Predictions of a model fitted to DFT for real and hypothetical materials (not calculations):

Compound & Space group & Case & Method & Remark & Result \\
\hline
Nb$_2$Ca$_2$Sr$_3$B$_8$O$_{22}$ & R32, #155 & - & ML-DFT-r2SCAN & - & rigidity modulus 34.8 GPa \\
amorphous Si69Ca16B15 oxynitride with 24% N & - & - & ML-DFT-r2SCAN & a learned potential made the glass & static dielectric constant ε$_0$ 6.32 \\
HfNi$_2$Si$_2$/Si(111) & - & - & ML-r²SCAN with HSE06 band edges & this method failed a lab check & n-type Schottky barrier height 0.52 eV \\
cobalt containing dissolved silicon at 650 kelvin & - & - & ML-DFT-r2SCAN & - & GB segregation free energy -0.28 eV \\
film of Pnma Sb$_2$Se$_3$(101) on Fm$\bar{3}$m Mg$_2$Ge(110) & - & - & ML-r²SCAN+rVV10 & this method failed a lab check & W$_{sep}$ 0.85 J/m^2 \\
ZnGa2GeAs4 & I-42m & (101) surface, from the bulk band edges & ML-DFT-r2SCAN & - & ionization potential (IP) 4.92 eV \\
ZnLuRbSe$_3$ & Cmcm, #63 & - & ML-DFT-r2SCAN & - & high-frequency dielectric constant ε$_∞$ (r2SCAN) 5.06 \\
ZnDyAsO & P4/nmm, #129 & Ag interstitial defect & an ML model of the study of a defect (r²SCAN, against HSE06's band edges) & further charges may be stable & formation energy of the defect with the Fermi level at mid-gap, under growth conditions that favour it 2.45 eV \\
InP/In0.25Al0.75As0.4375Sb0.5625 on In0.875Al0.125As(001) & - & - & ML-HSE06 + SOC & this method failed a lab check & conduction band step from the first layer to the second layer 0.81 eV \\
β-AlIn$_{0.5}$Ga$_{0.5}$O$_3$–β-In$_{0.25}$Ga$_{1.75}$O$_3$ heterointerface, ($\bar{2}$01) orientation, at the in-plane lattice constant of β-Ga$_2$O$_3$ & - & - & an ML model of a dielectric-dependent hybrid + SOC & this method failed a lab check & valence band step from the second layer to the first layer 0.08 eV \\
Nb$_2$AlC/α-Ga$_2$O$_3$(11$\bar{2}$0) & - & - & ML-r²SCAN with HSE06 band edges & this method failed a lab check & n-type Schottky barrier height 0.23 eV \\
MoSc$_2$C$_3$ & Pbam, #55 & (100) facet & an ML model of the study of adsorption in HSE06 (starting from r²SCAN+rVV10's structures) & - & HSE06 adsorption energy of H -1.21 eV \\
MnTa on amorphous ZrO2 with 4.5 O/nm² between them & - & - & ML-DFT-r2SCAN & a learned potential made the glass & W$_{sep}$ (unrelaxed) 3.53 J/m^2 \\
Bi$_3$Mn$_2$O$_5$I$_3$ & P$\bar{1}$, #2 & - & ML-r²SCAN+U+rVV10 & - & rigidity modulus 16.2 GPa \\
HfZrCo2S2 & P21/m & (112) surface & an ML model of the study of adsorption in HSE06 (starting from r²SCAN+rVV10's structures) & - & HSE06 adsorption energy of S -2.32 eV \\
NiAu$_2$Tb & Amm2, #38 & - & ML-DFT-r2SCAN & 4f levels left out & estimated bandgap energy 0.00 eV \\